Values estimated by a neural network for materials that may not exist

When the interface of LaGaO3 with NaTaO3, pseudomorphic on AgTaO3(001) is calculated with an ML model of a dielectric-dependent hybrid + spin-orbit coupling (remark: this method failed a lab check), the valence-band edge of the first layer above that of the second layer is 0.2 eV.